According to ML-r2SCAN, the (100) facet of SnRuLa (space group Pnma, No. 62) has a hydrogen adsorption energy calculated with the r²SCAN functional of -0.64 eV.
According to an ML model of a learned potential, amorphous Mg64Sb36 oxide has a density (d) of 3.94 g cm⁻³.
According to ML-r2SCAN, Ba2Yb2Ag2Ge6O19 (space group C2/c) has an electron band mass of 39 mₑ.
At the ML-r2SCAN+rVV10 level, Rb2Ca3GeP4 (space group C222) shows a m_h* of 1.47 mₑ.
At the ML-r2SCAN level, Fe2MoV (space group P4/mmm, No. 123) shows an average linear thermal expansivity at room temperature of 8.4 10⁻⁶/K.
According to ML-r2SCAN+rVV10, zirconium silicon telluride/monolayer zirconium trisulfide has a work of adhesion W_adh for rigid separation of 0.28 J/m².
According to ML-r2SCAN, the (021) facet of Ga2RuSc5 (space group Pbam, No. 55) has an E_vac − E_F of 3.48 eV.
According to ML-r2SCAN+rVV10 with HSE06 band edges, R3m IGZO(11-20) with a Fm-3m titanium nitride (100) overlayer (remark: this method failed a lab check) has an n-type Schottky barrier height of -0.16 eV.